the Rh(Sn) alloy at 550 K was studied in ML-DFT-r2SCAN, where its grain boundary segregation free energy equals -0.55 eV. Within ML-DFT-r2SCAN, the Co(Mg) alloy at 850 K is found to have a grain boundary segregation free energy of -0.51 eV. the Pt(P) alloy at 500 K was studied in ML-DFT-r2SCAN, where its grain boundary segregation free energy equals -1.46 eV. the Ru(Au) alloy at 800 K was studied in ML-DFT-r2SCAN, where its grain boundary segregation free energy equals -0.69 eV. the Al(Mg) alloy at 900 K was studied in ML-DFT-r2SCAN, where its grain boundary segregation free energy equals -0.31 eV. the Ti(Au) alloy at 600 K was studied in ML-DFT-r2SCAN, where its grain boundary segregation free energy equals -0.34 eV. the Cu(Au) alloy at 700 K was studied in ML-DFT-r2SCAN, where its grain boundary segregation free energy equals -0.32 eV. Within ML-DFT-r2SCAN, the Mo(Co) alloy at 850 K is found to have a grain boundary segregation free energy of -1.02 eV.